Surrogate-model predictions

| Crystal | Theory | Remark | Result |
|---|---|---|---|
| WC(11-20)/HfO2(011) [Pbca] interface | ML-r2SCAN+rVV10 | this method failed a lab check: work of separation | work of separation per unit area 2.4 J/m^2 |
| LaCd(110)/LaMg(100) interface | ML-r2SCAN+rVV10 | - | work of separation per unit area 1.5 J/m^2 |
| Ru(0001)/Bi2MgO6(101) interface | ML-r2SCAN+rVV10 | this method failed a lab check: work of separation | work of separation per unit area 3.9 J/m^2 |
| Tc(10-11)/hexagonal BN(0001) interface | ML-r2SCAN+rVV10 | this method failed a lab check: work of separation | work of separation per unit area 1.1 J/m^2 |
| Pm-3m TiIr3(111) on P-31m Ta2N(0001) | ML-r2SCAN+rVV10 | - | work of separation per unit area 6.2 J/m^2 |
| HfTe2(0001)/TlBiTe2(01-12) interface | ML-r2SCAN+rVV10 | this method failed a lab check: work of separation | work of separation per unit area 0.2 J/m^2 |
| Ca(001)–HfO2(−111) (baddeleyite structure) interface | ML-r2SCAN+rVV10 | this method failed a lab check: a work of adhesion's change between two substrates | interface separation energy 1.3 J/m^2 |
| NiAl(110)/AgInS2(110) interface | ML-r2SCAN+rVV10 | this method failed a lab check: work of separation | work of separation per unit area 1.4 J/m^2 |
| HoRh(110)/CoPt(001) interface | ML-r2SCAN+rVV10 | - | work of separation per unit area 4 J/m^2 |
| Ti2AlN(0001)/SrSb2O6(10-12) interface | ML-r2SCAN+rVV10 | this method failed a lab check: work of separation | work of separation per unit area 3.9 J/m^2 |
| Im-3m Na(110) on R-3m NaInS2(10-11) | ML-r2SCAN+rVV10 | this method failed a lab check: work of separation | work of separation per unit area 0.7 J/m^2 |
| Pt3Sn(111)–YSi(010) (CrB structure) interface | ML-r2SCAN+rVV10 | this method has passed no lab check, and failed one on pairs that react | interface separation energy 2.9 J/m^2 |
| BaNbO3(110)/LaYO3(100) interface | ML-r2SCAN+rVV10 | this method failed a lab check: work of separation | work of separation per unit area 2.7 J/m^2 |
| Cmcm CaPtO3(001) on R3m Ga3PO7(11-20) | ML-r2SCAN+rVV10 | - | work of separation per unit area 2 J/m^2 |
| t-ZrO2(101)/LiC(011) interface | ML-r2SCAN+rVV10 | - | work of separation per unit area 0.7 J/m^2 |
| P4/nmm LaOBr(001) on Pm-3m ScF3(110) | ML-r2SCAN+rVV10 | - | work of separation per unit area 0.6 J/m^2 |
| P4/mmm Ba2Nb5O9(001) on Fm-3m LiBr(100) | ML-r2SCAN+rVV10 | this method failed a lab check: work of separation | work of separation per unit area 0.7 J/m^2 |
| Fm-3m Al(100) on Fd-3m YPt2(111) | ML-r2SCAN+rVV10 | - | work of separation per unit area 3.6 J/m^2 |
| I4/mcm Ir3Si(001) on P63mc AlN(11-20) | ML-r2SCAN+rVV10 | this method failed a lab check: work of separation | work of separation per unit area 3.1 J/m^2 |
| Ir2Si(001)/LaNi2(100) interface | ML-r2SCAN+rVV10 | - | work of separation per unit area 3.5 J/m^2 |
| TaSi2(10-10)/Sb2Se3(100) interface | ML-r2SCAN+rVV10 | this method failed a lab check: work of separation | work of separation per unit area 1.6 J/m^2 |
| Fddd TiSi2(001) on Pm-3m YbPd(110) | ML-r2SCAN+rVV10 | - | work of separation per unit area 2.5 J/m^2 |
| Pnma HfSi(210) on Cmc21 Si2N2O(110) | ML-r2SCAN+rVV10 | this method failed a lab check: work of separation | work of separation per unit area 2.1 J/m^2 |
| CaTi2O4(001)/cubic TaN(100) interface | ML-r2SCAN+rVV10 | - | work of separation per unit area 1.9 J/m^2 |